Surrogate-model predictions for real and hypothetical materials:

| crystal | symmetry | method | 33 component of the elastic stiffness tensor in Voigt notation [GPa] |
|---|---|---|---|
| Tl$_2$PuBr$_6$ | P2$_1$/c, No. 14 | ML-r²SCAN+U | 26 |